Machine-learning estimates, not calculations

## boron subphosphide (10-11) with a trinickel phosphide (100) overlayer
ML-estimated r2SCAN+rVV10 results
remark: this method failed a lab check: work of separation
work of separation (WoS): 3.5 J/m^2

## cobalt digermanide (111) with a La2BiO2(101) overlayer
ML-estimated r2SCAN+rVV10 results
work of separation (WoS): 1.3 J/m^2

## PdCu3(111) with a SrPd5(10-10) overlayer
ML-estimated r2SCAN+rVV10 results
work of separation (WoS): 3.3 J/m^2

## P6/mmm TiB2(10-11) on Fm-3m Ag(111)
ML-estimated r2SCAN+rVV10 results
work of separation (WoS): 2.2 J/m^2

## I-42d ZnGeP2(110) on Fm-3m CaF2(110)
ML-estimated r2SCAN+rVV10 results
work of separation (WoS): 0.7 J/m^2

## P63/mmc V2AlC(0001) on I41/a SrWO4(101)
ML-estimated r2SCAN+rVV10 results
remark: this method failed a lab check: work of separation
work of separation (WoS): 1.1 J/m^2

## Fm-3m NbC(100) on R-3m RbTmS2(10-11)
ML-estimated r2SCAN+rVV10 results
remark: this method failed a lab check: work of separation
work of separation (WoS): 0.5 J/m^2

## LuIr2(100) with a MgPd(110) overlayer
ML-estimated r2SCAN+rVV10 results
work of separation (WoS): 3.1 J/m^2

## magnesium sulfide (100) with a TiW(100) [bcc (100)] overlayer
ML-estimated r2SCAN+rVV10 results
remark: this method failed a lab check: work of separation
work of separation (WoS): 1.6 J/m^2

## barium(110)/calcite-type calcium carbonate (10−14)
ML-estimated r2SCAN+rVV10 results
remark: this method failed a lab check: a work of adhesion's change between two substrates
interfacial cleavage energy: 0.5 J/m^2

## SRO(100) with a Cr5B3(101) overlayer
ML-estimated r2SCAN+rVV10 results
work of separation (WoS): 3.6 J/m^2

## I4/mmm TiAl3(101) on P-421c Pd4S(001)
ML-estimated r2SCAN+rVV10 results
work of separation (WoS): 4.9 J/m^2

## Nb3B4(001) with a cubic lanthanum(111) overlayer
ML-estimated r2SCAN+rVV10 results
work of separation (WoS): 3.1 J/m^2

## Pm-3n Nb3Au(100) on Fm-3m NbC(100)
ML-estimated r2SCAN+rVV10 results
work of separation (WoS): 3 J/m^2

## Ru2B3(10-10) with a diniobium carbide (100) overlayer
ML-estimated r2SCAN+rVV10 results
work of separation (WoS): 4 J/m^2

## NbBO4(110) with a Ti2InN(0001) overlayer
ML-estimated r2SCAN+rVV10 results
remark: this method failed a lab check: work of separation
work of separation (WoS): 3.9 J/m^2